amorphous Zr55Pb45 oxide
functional: ML-r2SCAN+rVV10
remark: a learned potential made the glass
formation energy per atom: -2.76 eV/atom

non-crystalline Bi₀.₅₁Ti₀.₃₁Na₀.₁₈O₁.₄₇₅
functional: ML-r2SCAN+rVV10
remark: a learned potential made the glass
formation energy per atom: -2.12 eV/atom

amorphous Sb23As17Te60
functional: ML-r2SCAN+rVV10
remark: a learned potential made the glass
formation energy per atom: 0.06 eV/atom

non-crystalline Ge₀.₆₃Zn₀.₁₇Ga₀.₁₇La₀.₀₃O₁.₇₃
functional: ML-r2SCAN+rVV10
remark: a learned potential made the glass
formation energy per atom: -1.81 eV/atom